Neural-network predictions for possibly hypothetical materials (not simulated directly).

ML-hybrid DFT (HSE06) run on CdO2 in I4/mcm finished: predicted energy band gap = 2.29 eV
ML-hybrid DFT (HSE06) run on NaCrTi2O6 in C2/c finished: predicted energy band gap = 4.23 eV
ML-G0W0 with spin-orbit coupling run on GeB3 in Imma finished: predicted energy band gap = 2.30 eV
ML-hybrid DFT (HSE06) run on Ru2IrO5 in P4/m finished: predicted energy band gap = 0.00 eV
ML-GW (G0W0@HSE06) run on lithium orthoarsenate in P-43n finished: predicted energy band gap = 8.46 eV
ML-hybrid DFT (HSE06) run on F36H34CoAs2O6 in P-1 finished: predicted energy band gap = 4.70 eV
ML-hybrid DFT (HSE06) run on BaPtIrO6 in P312 finished: predicted energy band gap = 1.55 eV
ML-hybrid DFT (HSE06) run on Cs6At2Br3 in C2/m finished: predicted energy band gap = 0.00 eV